Q: What does ML-DFT-r2SCAN give for Sc4MgCu2Ag [R-3m]?
A: The reflectance at 450 nm is 41.2 %.

Q: What does ML-DFT-r2SCAN give for Sc2Rh2Sn [Cmmm]?
A: The reflectance at 450 nm is 46.8 %.

Q: What does ML-DFT-r2SCAN give for Pt2CaCr [P-6m2]?
A: The reflectance at 450 nm is 49.2 %.

Q: What does ML-r2SCAN+rVV10 give for TiTeSeAs [P21/m]?
A: The reflectance at 450 nm is 42.7 %.

Q: What does ML-DFT-r2SCAN give for Re5Al8 [No. 87]?
A: The reflectance at 450 nm is 43.7 %.

Task: estimate the ML-DFT-r2SCAN result for Yb2Al8Cu3As3 [No. 5].
Answer: reflectance at 450 nm 51.4 %

Task: estimate the ML-DFT-r2SCAN result for ScGe2BIr2Ru3 [Pmm2].
Answer: reflectance at 450 nm 49.3 %

Q: What does ML-DFT-r2SCAN give for Zr3NiP4Pd9 [No. 65]?
A: The reflectance at 450 nm is 49.8 %.

Task: estimate the ML-DFT-r2SCAN result for Ti8Cd3NS4 [No. 166].
Answer: reflectance at 450 nm 49.2 %

Task: estimate the ML-DFT-r2SCAN result for HfTaZn2Ir4 [No. 63].
Answer: reflectance at 450 nm 48.7 %

Task: estimate the ML-DFT-r2SCAN result for ThMnCu4 [No. 216].
Answer: reflectance at 450 nm 53.8 %

Q: What does ML-DFT-r2SCAN give for Cu3Ni3Pt [P42/mnm]?
A: The reflectance at 450 nm is 60.4 %.